Values estimated by a neural network for materials that may not exist (not first-principles results):

When Ba2MgWO6(110) on Si(100) is calculated with ML-r2SCAN+rVV10 (remark: this method failed a lab check), the ideal work of separation (W_sep) is 1.41 J/m^2.
When monoclinic MoO2(10-1) on TiSb2(110) is calculated with ML-r2SCAN+rVV10 (remark: this method failed a lab check), the ideal work of separation (W_sep) is 1.90 J/m^2.
When WSi2(001) on Cu2HgSiS4(010) is calculated with ML-r2SCAN+rVV10 (remark: this method failed a lab check), the ideal work of separation (W_sep) is 1.13 J/m^2.
When LaYO3(100) on rhombohedral Al2O3(0001) is calculated with ML-r2SCAN+rVV10 (remark: this method failed a lab check), the ideal work of separation (W_sep) is 2.05 J/m^2.
When I-42d MgGeP2(101) on Fd-3m La2Sn2O7(110) is calculated with ML-r2SCAN+rVV10 (remark: this method failed a lab check), the ideal work of separation (W_sep) is 1.36 J/m^2.
When InSb(111)A on SrO(100) is calculated with ML-r2SCAN+rVV10 (remark: this method failed a lab check), the ideal work of separation (W_sep) is 0.63 J/m^2.
We ran ML-r2SCAN+rVV10 on Fm-3m Ar(100) on P21 HfZrO4(001) [ferroelectric hafnia (100)] (remark: this method failed a lab check) and found that its ideal work of separation (W_sep) is 0.18 J/m^2.
We ran ML-r2SCAN+rVV10 on IrO2(110) on MgB2(0001) (remark: this method failed a lab check) and found that its ideal work of separation (W_sep) is 4.41 J/m^2.
We ran ML-r2SCAN+rVV10 on Au(110) on CaMg2N2(0001), fit 2 (remark: this method failed a lab check) and found that its ideal work of separation (W_sep) is 1.50 J/m^2.
When NaO(0001) on HfRu(110) is calculated with ML-r2SCAN+rVV10 (remark: this method failed a lab check), the ideal work of separation (W_sep) is 4.68 J/m^2.
When Fm-3m Ir(111) on Fm-3m KF(100) is calculated with ML-r2SCAN+rVV10 (remark: this method failed a lab check), the ideal work of separation (W_sep) is 0.42 J/m^2.
We ran ML-r2SCAN+rVV10 on Li(110) on CaTiO3(010) (remark: this method failed a lab check) and found that its ideal work of separation (W_sep) is 1.96 J/m^2.
We ran ML-r2SCAN+rVV10 on In6S7(001) on TaSb2(20-1) (remark: this method failed a lab check) and found that its ideal work of separation (W_sep) is 0.59 J/m^2.
We ran ML-r2SCAN+rVV10 on ScRh3(100) on α-W(110) (remark: this method failed a lab check) and found that its ideal work of separation (W_sep) is 5.78 J/m^2.
We ran ML-r2SCAN+rVV10 on I4/mcm Cr5B3(112) on Fd-3m La2Zr2O7(110) (remark: this method failed a lab check) and found that its ideal work of separation (W_sep) is 1.61 J/m^2.
We ran ML-r2SCAN+rVV10 on Fm-3m BaF2(111) on Pmna PdP2O6(010) (remark: this method failed a lab check) and found that its ideal work of separation (W_sep) is 0.38 J/m^2.